Surrogate-model predictions

The complex formed by substitutional Cu on the Hf site and substitutional W on the Hf site (Cu_Hf–W_Hf) in ordered Hf0.5Zr0.5O2 (space group Pc) (an ordered alloy) was studied in ML-HSE06 hybrid DFT (remark: shallow levels aren't counted), where its (2-/-) charge transition level above the VBM equals 3.68 eV.